# Properties predicted by machine learning for possibly hypothetical materials

With ML-r2SCAN with HSE06 band edges, we obtain for the point defect Ca$_{i}$ in Ca1 In2 S4 in Pnma, #62 (remark: further charges may be stable) an E(+/0) - E$_{VBM}$ of 2.5 eV.